ML-DFT (r2SCAN) predicts that Y₂Mg₂GaPtAu₂ (Immm) has a plasma energy ħω_p of 4.3 eV.
ML-r²SCAN with HSE06 band edges gives Ca-site In in CaSnF₆ (calcium tin fluoride) (R-3) (at the allowed chemical potentials that minimize its formation energy) (remark: further charges may be stable) a formation energy (E_F = E_g/2) of -0.8 eV.
ML-DFT (r2SCAN) predicts that the AuGa/Si (110) interface, with B segregation has a specific interface energy γ_i of 0.9 J/m².
ML-hybrid DFT (HSE06) gives Ti-site vanadium in calcium titanate (I4/m) (remark: further charges may be stable) a transition level ε(−/0) measured from the VBM of 3.6 eV.
ML-DFT (r2SCAN) predicts that the (102) intermetallic Co₃Ga surface (P4/mmm) has a workfunction of 4.8 eV.
ML-DFT (r2SCAN) predicts that the (0001) surface of Y5Ni4As15 (P-6m2) has a surface energy per unit area of 0.8 J/m².
ML-DFT (r2SCAN) gives the Ti₃Cu₄/AlP (001) interface a specific interface energy γ_i of 0.0 J/m².
ML-DFT (r2SCAN) predicts that intermetallic Sr₂Cu₃AgGa₄ (P-4m2) has a ΔH_f of -0.3 eV atom⁻¹.
ML-r²SCAN with HSE06 band edges gives a vacant Tl site in Tl₂AuTaS₄ (thallium gold tantalum sulfide) (Fddd) (at the allowed chemical potentials that minimize its formation energy) (remark: further charges may be stable) a formation energy (E_F = E_g/2) of -0.1 eV.
ML-DFT (r2SCAN) gives a neutral vacant O site in Pt₄Sc₃InO₁₄ (platinum scandium indium oxide) (R-3m) (oxygen chemical potential at its upper limit) a formation energy of 2.6 eV.
ML-DFT (r2SCAN) gives the TiAl₂/Cd₂SeTe (001) interface a specific interface energy γ_i of 0.7 J/m².
ML-r²SCAN with HSE06 band edges gives Pt on Ca's site in Ca2PtMoO6 (P21/c) (remark: further charges may be stable) a transition level ε(0/+) measured from the VBM of 0.7 eV.